Approximate values from a learned model for materials that may not exist (not first-principles results)

Formula & Symmetry & Theory & Minimum plasma frequency [eV] \\
\hline
PdPt6Zn & P4/mmm & ML-r2SCAN & 5.28 \\
Au$_2$AgY$_3$ & P$\bar{3}$m1, trigonal & ML-r2SCAN & 4.23 \\
Nb$_5$Ge$_2$Mo$_9$AsC$_3$ & R3m, rhombohedral & ML-r2SCAN & 2.50 \\
SnAu$_2$ & P$\bar{3}$m1, trigonal & ML-r2SCAN+rVV10 & 7.86 \\
AlCu$_2$GeIr$_2$Pd$_{10}$ & Cmmm, orthorhombic & ML-r2SCAN & 2.99 \\
Pd$_8$Nb$_6$TiScZr$_8$ & Cm, monoclinic & ML-r2SCAN & 2.36 \\
Pt$_{12}$Ni$_3$Mg & P4/mmm, tetragonal & ML-r2SCAN & 4.17 \\
Zr8Sc3Sb5 & P-42m & ML-r2SCAN+rVV10 & 1.93 \\
Mo$_2$Sc$_2$C$_3$ & C2/m, monoclinic & ML-r2SCAN & 2.20 \\
Zr$_6$Hf$_4$B$_5$N$_5$ & Pmm2, orthorhombic & ML-r2SCAN & 2.25 \\
AgAu$_2$Zr$_2$ & P4/mbm, tetragonal & ML-r2SCAN & 2.58 \\
SnCoLa$_3$ & P$\bar{1}$, triclinic & ML-r2SCAN & 1.60 \\
CuBaTe$_2$Se$_4$ & I$\bar{4}$2m, tetragonal & ML-r2SCAN+rVV10 & 2.00 \\
Bi$_4$Pd$_2$Ba$_3$ & C2/m, monoclinic & ML-r2SCAN & 1.19 \\
Sc$_2$Mn$_2$SiRu$_3$Rh & Pm, monoclinic & ML-r2SCAN & 1.73 \\
Yb2Au2Al & C2/m & ML-r2SCAN & 2.29 \\